# Surrogate-model predictions for real and hypothetical materials

We ran ML-r2SCAN+U on AgAlGaF₆ [P312] and found that its me* is 0.78 m₀.

When CrCuO₄ [Cmcm] is calculated with ML-r²SCAN, the me* is 4.0 m₀.

We ran ML-r2SCAN+rVV10 on Si₁₆H₈Cl₂N₂O₂S₂ [P-1] and found that its me* is 1.11 m₀.

When AgIrK₂H₆ [P-3m1] is calculated with ML-r²SCAN, the me* is 0.78 m₀.

When Ca2CoTaO6 [C2/m] is calculated with ML-r2SCAN+U, the me* is 0.75 m₀.

We ran ML-r²SCAN on RbAs₂SO₃F₅ [P2₁/c] and found that its me* is 3.2 m₀.

When C₂₃H₄₀N₂O₅ [P1] is calculated with ML-r2SCAN+U, the me* is 11.6 m₀.

We ran ML-r²SCAN on CdCu₂F₆ [P2₁/c] and found that its me* is 23.1 m₀.

When TcZn₂BiO₈ [C2/m] is calculated with ML-r²SCAN, the me* is 1.04 m₀.

When BiYSe₃ [R3m] is calculated with ML-r2SCAN+rVV10, the me* is 0.42 m₀.

When Cd₂PuLaSb₂O₂ [P4mm] is calculated with ML-r²SCAN, the me* is 11.6 m₀.

We ran ML-r2SCAN+rVV10 on C14H13N3OS [P-1] and found that its me* is 6.1 m₀.

When C₄H₁₂N₂S₂Al [P2/m] is calculated with ML-r2SCAN+rVV10, the me* is 2.44 m₀.

We ran ML-r2SCAN+rVV10 on C₆H₉NO₇S [P-1] and found that its me* is 8.0 m₀.

We ran ML-r²SCAN on AgSrNaGeS₄ [I-4] and found that its me* is 0.33 m₀.

We ran ML-r2SCAN+rVV10 on C3H11NO7Br2Zn [P-1] and found that its me* is 4.6 m₀.

We ran ML-r2SCAN+rVV10 on C11H8ClNO3 [P-1] and found that its me* is 7.4 m₀.

We ran ML-HSE06 with spin-orbit coupling where it matters, over all directions on BeSiSn₂ [I-42d] and found that its me* is 0.29 m₀.

We ran ML-r2SCAN+rVV10 on Cu₃TaLi₄P₄ [P-43m] and found that its me* is 0.80 m₀.

We ran ML-r2SCAN+rVV10 on PtMgF₆ [C2/m] and found that its me* is 3.1 m₀.

We ran ML-r2SCAN+rVV10 on Li3TeF [Pm-3m] and found that its me* is 0.45 m₀.

We ran ML-r2SCAN+rVV10 on ThAg₂Rb₂Te₄ [C2/m] and found that its me* is 0.62 m₀.

When CdPb₂Br₆ [P-3] is calculated with ML-r2SCAN+rVV10, the me* is 0.69 m₀.

We ran ML-r2SCAN+rVV10 on CeLi₂Cs₂S₄ [C2/m] and found that its me* is 31 m₀.

When C₆H₅NO₅S [P-1] is calculated with ML-r2SCAN+rVV10, the me* is 6.2 m₀.

We ran ML-r2SCAN+U on NiTeF₆ [R-3] and found that its me* is 3.6 m₀.

We ran ML-r2SCAN+rVV10 on GeC11F24 [P1] and found that its me* is 3.9 m₀.

We ran ML-r²SCAN on RaGeO₃ [P2₁2₁2₁] and found that its me* is 0.39 m₀.

We ran ML-r²SCAN on W₃In₃Al₅Sc₂Ca₄O₂₈ [Pmma] and found that its me* is 1.71 m₀.

When V₃SrNSe₄ [Pmmn] is calculated with ML-r2SCAN+rVV10, the me* is 3.4 m₀.

We ran ML-r2SCAN+rVV10 on C6H10ZrN8O [P-1] and found that its me* is 7.7 m₀.

We ran ML-r2SCAN+rVV10 on O₂₄H₂₈LiN₈S₄Sm [I-4] and found that its me* is 0.68 m₀.